ML-r2SCAN+rVV10 gives a bilayer of PbPO3F (remark: this method failed a lab check) a separation work of 0.354 J m⁻².

ML-r²SCAN gives Si0.58Y0.36Mg0.06O1.26N0.33 glass (remark: a learned potential made the glass) an energy of formation per atom of -2.82 eV atom⁻¹.

ML-r²SCAN gives Sr2CaZrAl2O8 in P21/c (at 300 K) a kL (no isotope scattering) of 2.18 W m-1 K-1.

ML-r²SCAN gives Y2WN4 in P21/c, No. 14 (remark: without LO-TO splitting) an ω_max(Γ) of 947 cm^-1.

ML-r2SCAN+rVV10 gives hexagonal tungsten diboride (0001) on cubic gallium arsenide (111)B, coincidence cell 2 (remark: this method failed a lab check) an interface separation energy of 3.48 J m⁻².

ML-r2SCAN+rVV10 gives the (210) surface of Li2RhAl in F-43m a workfunction of 3.49 eV.

ML-r2SCAN+rVV10 with HSE06 band edges gives Zn(0001) on Ti-ended PbTiO3(100) (tetragonal perovskite structure) a barrier height ΦBn of 0.76 eV.

ML-r2SCAN with HSE06 band edges gives arsenic-site sulfur in Sr2Zn2As3 in C2/m, No. 12 (remark: further charges may be stable) a donor level (+/0) above Ev of 0.61 eV.

ML-r²SCAN gives Ti2MoIn in I4mm, No. 107 a bulk modulus B of 136 GPa.

ML-r2SCAN+rVV10 with HSE06 band edges gives thallium(0001) on a magnesium tungstate (−111) (wolframite structure) substrate a barrier height ΦBn of 0.41 eV.

ML-r²SCAN predicts that Gd6Cu3As2P4O3 in P-1, No. 2 (remark: without LO-TO splitting) has an ω_max(Γ) of 474 cm^-1.

ML-HSE06 + SOC gives the Al0.4375Ga0.5625As0.0625Sb0.9375/Ga0.3125In0.6875P heterojunction (substrate: InP(001)) (remark: this method failed a lab check) an Ev(Al0.4375Ga0.5625As0.0625Sb0.9375) - Ev(In0.6875Ga0.3125P) of 0.95 eV.